Q: What does ML-r2SCAN give for ZrTi₂Co (P4/mmm)?
A: The CIELAB lightness L* is 79.5.

Task: estimate the ML-r2SCAN result for Hf3Sc9Mn5CdSb15 (R3m).
Answer: CIELAB lightness L* 72.7

Q: What does ML-r2SCAN give for Ca₂Pd₆SiAs (I4̄3m)?
A: The CIELAB lightness L* is 76.6.

Task: estimate the ML-r2SCAN result for La2CBi (R-3m).
Answer: CIELAB lightness L* 71.1

Task: estimate the ML-r2SCAN result for Ca₂Co₁₂P₇ (P6̄).
Answer: CIELAB lightness L* 77.6

Q: What does ML-r2SCAN give for Ca4MgNb3N8 (R-3m)?
A: The CIELAB lightness L* is 61.1.

Q: What does ML-r2SCAN give for EuBi₂In₂ (C2/m)?
A: The CIELAB lightness L* is 79.1.

Q: What does ML-r2SCAN give for Ag6Au2Al (C2/m)?
A: The CIELAB lightness L* is 90.5.